Calculated results with some random noise added

Q: What does approximate HSE06 give for a complex of Ga substituting for Si and a vacant Si site in 4H-carborundum (remark: Ga_Si–v_Si can rearrange into a lower defect; v_Si can rearrange into a lower defect)?
A: The binding energy (> 0 is attractive) for Ga_{Si} (q = -1) + Va_{Si} (q = -1) → (Ga_{Si}–Va_{Si}) (q = -2) is -0.65 eV.

Q: What does approximate r2SCAN give for Brᵢ diffusion in θ-aluminum(III) oxide (space group #12) (+1 charge state)?
A: The migration energy along [0 1 0] is 0.6 eV.

Q: What does approximate HSE06 give for a complex of substitutional Ge and substitutional S in elemental silicon-I?
A: The binding energy (> 0 is attractive) for Ge_{Si} (q = 0) + S_{Si} (q = +2) → (Ge_{Si}–S_{Si}) (q = +2) is 0.31 eV.

Q: What does approximate HSE06 give for a complex of Na substituting for Ca and Y substituting for Ca in fluorite calcium difluoride?
A: The binding energy (> 0 is attractive) for neutral pair from neutral constituents is 8 eV.

Q: What does approximate HSE06 give for C on O's site next to C on O's site in HfO2 (space group Pca21) (remark: a level of C_O–C_O may be missing)?
A: The binding energy (> 0 is attractive) for C_{O} (q = -1) + C_{O} (q = 0) → (C_{O}–C_{O}) (q = -1) is 3.65 eV.

Q: What does approximate HSE06 give for a complex of a vacant W site and a vacant W site in 2H-tungsten(IV) sulfide (remark: v_W–v_W(-2) may not be converged; v_W–v_W(-3) may not be converged)?
A: The (2−/3−) thermodynamic transition level above the valence band edge is 1.32 eV.

Task: estimate the approximate HSE06 result for a complex of O substituting for N and a vacant N site in wurtzite gallium mononitride (space group #186).
Answer: binding energy (> 0 is attractive) for neutral pair from neutral constituents 0.62 eV

Task: estimate the approximate HSE06 result for a complex of Ge substituting for Si and S substituting for O in α-quartz silicon(IV) oxide.
Answer: binding energy (> 0 is attractive) for Ge_{Si} (q = -1) + S_{O} (q = 0) → (Ge_{Si}–S_{O}) (q = -1) 0.89 eV